1L PtSe<sub>2</sub> on an Au(110) electrode; ML-r²SCAN+rVV10; unrelaxed interfacial cleavage energy: 1.0 J/m²